Estimated by a model fitted to DFT

| compound | functional | ideal work of separation [J m-2] |
|---|---|---|
| film of bcc Nb(110) on orthorhombic ZrPtGe(100) | ML-r²SCAN+rVV10 | 3.79 |
| film of hexagonal ScB2(10-11) on tetragonal NbPd3(101) | ML-r²SCAN+rVV10 | 3.97 |